Estimates, from a fitted model

For each compound: ML-estimated bulk modulus [gigapascals]; ML-estimated Debye temperature θ_D [K]; ML-estimated Young's modulus [GPa]
Pt0.85Ni0.15, 270 261 207
Cs2Pb(NH2)6, 18 226 24.0
Co3GaTi4, 150 409 165
hexagonal H2GaC [P6_3/mmc], 21 356 40.0
H4C8Cl2O3, 11 259 14.9
Al2Be3Ge6O18, 150 602 172
ReBr5, 11 116 17.3
MoMnSr3O7, 110 409 142
N6O, 8 198 10.8
Rh2CuIn, 180 300 168
FeAlN2, 180 630 210
KSn2H9, 9 205 16.6
Na3SmGa2Te4S2, 29 187 34.1
Au0.21Pd0.79Te2, 63 204 71
V2Sc, 100 276 68
GaCr2Mg, 90 380 127